Fe4AlGe [#5]; ML-DFT (r2SCAN); plasma frequency: 4.10 eV
La2CdO [#63]; ML-r2SCAN, from the Fermi surface; mean plasma frequency: 3.02 eV
CaRhIn5 [#123]; ML-DFT (r2SCAN); plasma frequency: 5.07 eV
Ni5Au2 [#15]; ML-DFT (r2SCAN); plasma frequency: 4.62 eV
Y3Pt4Si4 [#71]; ML-DFT (r2SCAN); plasma frequency: 3.70 eV
BaRh2Si3 [#166]; ML-DFT (r2SCAN); plasma frequency: 3.84 eV
Ba4BiO [#15]; ML-DFT (r2SCAN); plasma frequency: 1.21 eV
Al5Zn2Cu5Ir7 [#4]; ML-DFT (r2SCAN); plasma frequency: 3.38 eV